Machine-learning estimates, not calculations

crystal; functional; remark; work of separation [J/m²]
Cr₅B₃(112) (I4/mcm) covered by Re(0001) (P6₃/mmc); ML-estimated r2SCAN+rVV10; -; 5.61
InGaP₂(100) (P4̄m2) [zincblende (110)] covered by PtSi(011) (Pnma); ML-estimated r2SCAN+rVV10; this method failed a lab check: work of separation; 1.72
NdMg₂(110) (Fd3̄m) covered by LuRh₂(110) (Fd3̄m); ML-estimated r2SCAN+rVV10; -; 3.28
AlAs(110) (F4̄3m) covered by Nb₂GaC(0001) (P6₃/mmc); ML-estimated r2SCAN+rVV10; this method failed a lab check: work of separation; 2.91
Fd-3m YNi2(100) on P63/mmc V2AlC(0001); ML-estimated r2SCAN+rVV10; -; 4.12
CaGa₄O₇(100) (C2/c) covered by NbN(101̄0) (P6̄m2); ML-estimated r2SCAN+rVV10; this method failed a lab check: work of separation; 1.63
Sc₂S₃(001) (Fddd) covered by CdSe(112̄0) (P6₃mc); ML-estimated r2SCAN+rVV10; -; 0.39
Bi₂Se₃(0001) (R3̄m) covered by BeS(111)A (F4̄3m); ML-estimated r2SCAN+rVV10; -; 0.28
C2/m CuAl(001) on I41/amd Mo2N(001); ML-estimated r2SCAN+rVV10; -; 2.8
P63mc AlN(10-10) on Fm-3m BaS(100); ML-estimated r2SCAN+rVV10; -; 0.8
TaAs₂(201̄) (C2/m) covered by TaN(100) (Fm3̄m); ML-estimated r2SCAN+rVV10; -; 2.13
Cu(001) on LiGaO₂(100); ML-estimated r2SCAN+rVV10; this method failed a lab check: a work of adhesion's change between two substrates; 1.76
Ta₃Al₂C(110) (P4₁32) covered by TmAu(110) (Pm3̄m); ML-estimated r2SCAN+rVV10; -; 3.07
Ca₂Si(100) (Pnma) covered by TaB(001) (Cmcm); ML-estimated r2SCAN+rVV10; this method failed a lab check: work of separation; 2.11
Ca₃PN(110) (Pm3̄m) covered by Al(100) (Fm3̄m); ML-estimated r2SCAN+rVV10; this method failed a lab check: work of separation; 1.1
C2/m CuAl(10-1) on P-3m1 TiSe2(0001); ML-estimated r2SCAN+rVV10; -; 0.93